Surrogate-model predictions

{"compound": "P-3m1 SiTe2(10-10) on Im-3m W(110)", "method": "ML-predicted r2SCAN+rVV10", "work of separation W_sep [J/m^2]": 2.73}
{"compound": "CaHBr(001) (P4/nmm)/Li2PdO2(001) (Immm)", "method": "ML-predicted r2SCAN+rVV10", "work of separation W_sep [J/m^2]": 0.27}
{"compound": "P4/nmm LaOF(001) on Pnma BaH2(100)", "method": "ML-predicted r2SCAN+rVV10", "work of separation W_sep [J/m^2]": 1.16}
{"compound": "I4/mcm Ta2Ni(110) on Pnnm RuP2(101)", "method": "ML-predicted r2SCAN+rVV10", "remark": "this method failed a lab check: work of separation", "work of separation W_sep [J/m^2]": 4.62}
{"compound": "PdGa(110) (P213)/CsCl(110) (Pm-3m)", "method": "ML-predicted r2SCAN+rVV10", "remark": "this method failed a lab check: work of separation", "work of separation W_sep [J/m^2]": 0.44}
{"compound": "Pm-3m SmRh(111) on I4/mcm Nb5Ge3(110)", "method": "ML-predicted r2SCAN+rVV10", "work of separation W_sep [J/m^2]": 3.76}
{"compound": "LaZn5(10-10) (P6/mmm)/TaRu(110) (P4/mmm)", "method": "ML-predicted r2SCAN+rVV10", "work of separation W_sep [J/m^2]": 3.37}
{"compound": "BaCu2O2(112) (I41/amd)/SrAs(10-10) (P-62m)", "method": "ML-predicted r2SCAN+rVV10", "work of separation W_sep [J/m^2]": 1.7}